# Neural-network predictions for real and hypothetical materials

[ML-r2SCAN] gold in copper at 900 K: grain-boundary segregation free energy ΔG_seg = -0.3 eV
[ML-r2SCAN+rVV10] amorphous Al25.3Sr18.3O56.3 (remark: a learned potential made the glass): formation energy relative to the pure elements = -3.3 eV per atom
[ML-r2SCAN] AlSb on amorphous SiO2 (remark: a learned potential made the glass; this method failed a lab check): Φ_m,eff = 3.8 eV
[ML-DD-RSH-CAM] TiO2 [C2/m, No. 12], F at the O position (remark: further charges may be stable): (0/+) CTL above the VBM = 4.4 eV
[an ML model of a dielectric-dependent hybrid + SOC] CaHfO3/BiScO3 interface, (001) orientation, at the in-plane lattice constant of Sr0.5Pb0.5Hf0.25Sn0.75O3 (remark: this method failed a lab check): valence band step from BiScO3 to CaHfO3 = -1.2 eV
[ML-r2SCAN+rVV10 with HSE06 band edges] Ta3N5(110) deposited on Sr3BiN(100): valence band step from Sr3BiN to Ta3N5 = -1.9 eV
[ML-r2SCAN, averaged at 300 K, over all directions] Al2ZnB4Se4O6 [P-3m1, No. 164]: mean hole effective mass m_h* = 1.1 m0
[an ML model of a dielectric-dependent hybrid + SOC] PbSnO3/BaZrO3 interface, (001) orientation, at the in-plane lattice constant of LSAT (remark: this method failed a lab check): valence band step from BaZrO3 to PbSnO3 = 0.8 eV
[ML-r2SCAN] Pr3InGa14Fe3 [P-1, No. 2]: intrinsic resistivity at 300 K = 79 micro-ohm cm
[ML-r2SCAN+rVV10] LiCl(100) on FeP2(010) (remark: this method failed a lab check): W_sep = 0.2 J/m^2
[ML-r2SCAN, quasi-harmonic to first order] GdMg2 [P6/mmm, No. 191]: average linear CTE at 300 K (r2SCAN) = 16 ×10⁻⁶ K⁻¹
[ML-PBEsol] Ca7V3N9 [P21/m, No. 11]: modulus of rigidity (G) = 48 GPa
[ML-r2SCAN] Hf8Mo6N9 [C2/m, No. 12]: Drude plasma energy ħΩ_p = 3.2 eV
[ML-r2SCAN] PaOs3B [Pm-3m, No. 221], (110) surface: electron work function = 4.4 eV
[ML-r2SCAN+rVV10] amorphous hafnium-nitrogen-oxygen-hydrogen (26 at.% Hf, 23 at.% N, 15 at.% O and 36 at.% H, ρ = 2.124 g/cm³) (remark: a learned potential made the glass): formation energy relative to the pure elements = -1.7 eV per atom
[ML-r2SCAN+rVV10] amorphous Al23.5Si8.9Hf4.8O62.8 (remark: a learned potential made the glass): formation energy relative to the pure elements = -3.2 eV per atom
[ML-r2SCAN and r2SCAN+rVV10] Sr3CaS4 [Cmmm, No. 65]: optical dielectric constant = 4.4
[ML-r2SCAN+rVV10] bilayer GaAgAs2S6 (remark: this method failed a lab check): work of separation W_sep = 0.28 J/m^2
[ML-HSE06 + SOC] In0.6875Al0.3125As0.6875Sb0.3125/AlSb on GaSb(001) (remark: this method failed a lab check): conduction band step from In0.6875Al0.3125As0.6875Sb0.3125 to AlSb = 0.9 eV
[ML-r2SCAN+rVV10] Mg2ClBr3 [P-3m1, No. 164]: estimated electronic band gap = 5.3 eV
[ML-r2SCAN with HSE06 band edges] MgAg on 6H-SiC(0001) (remark: this method failed a lab check): Schottky barrier to the conduction band = 1.2 eV
[ML-r2SCAN+rVV10] CuPdS4 [P-1, No. 2]: Drude plasma energy ħΩ_p = 1.8 eV
[ML-r2SCAN+rVV10] two-layer SrBi2Te4 (remark: this method failed a lab check): work of separation W_sep = 0.29 J/m^2
[ML-r2SCAN+rVV10] Ba2ScUS6 [P21/c, No. 14], (10-1) surface, from the bulk band edges: ionisation energy = 5.6 eV